Approximate values: calculated results with some random noise added.

Turning to Se in place of As at the interface of In0.5Al0.5As on In0.5Ga0.5As(001) (1.44×10¹⁴ per cm²), the approximate HSE06 ΔE_seg (In0.5Al0.5As bulk → interface) amounts to about -0.11 eV.
Modelling Hf diffusing interstitially in tetragonal SrTiO3 (I4/mcm, tetragonal, q=+3, unpaired electrons: 1) with approximate r²SCAN, one finds that the migration barrier for 3D diffusion is about 2.3 eV.
What does approximate HSE06 give for the pair binding energy (energy released on pairing) for neutral defects of an As–P defect pair (As_Si–P_Si) in diamond cubic Si? about -0.60 eV.
The approximate HSE06 data give the migration barrier for 3D diffusion for Ga diffusing interstitially in cubic InP (F-43m, zinc-blende, q=+3) as 1.8 eV.
The entry for a Ge–P defect pair (Ge_Si–P_Si) in alpha-quartz SiO2 records the approximate HSE06 pair binding energy (energy released on pairing) for neutral defects as 0.82 eV.
The approximate r2SCAN+rVV10 work of separation per unit area for hexagonal NiSb(0001) covered by Heusler Co2FeGa(111) is about 5.32 J m⁻².
The value we adopt for the approximate r2SCAN+rVV10 with HSE06 band edges valence band offset Ev(GaSe) − Ev(HgI2) of the HgI2/GaSe vdW heterojunction (remark: this method failed a lab check: barrier for holes) is about 0.50 eV.
For reference, the approximate r2SCAN with HSE06 band edges n-SBH for CaSi on Ga2AsP(110) (remark: this method failed a lab check: a barrier's change between two contacts on one III–V crystal; this method failed a lab check: a barrier's change between two nitrides or other such compounds on Si or Ge) is 1.44 eV.
Estimated valence band offset Ev(In2Se3-tet) − Ev(PtSeS) for the PtSeS/In2Se3-tet vdW heterojunction (remark: this method failed a lab check: barrier for holes) (approximate r2SCAN+rVV10 with HSE06 band edges): about 1.33 eV.
At the approximate r²SCAN level, the pair binding energy (energy released on pairing) for Zn_Al• + Zr_Al• → (Zn_Al-Zr_Al)•• for a Zn–Zr defect pair (Zn_Al–Zr_Al) in α-Al2O3 (R-3c) is 0.0 eV.
In the case of Zn diffusing interstitially in hexagonal SiC (P6_3mc, 4H, q=+2), the Em in the (0 0 1) plane from approximate r²SCAN is about 1.20 eV.
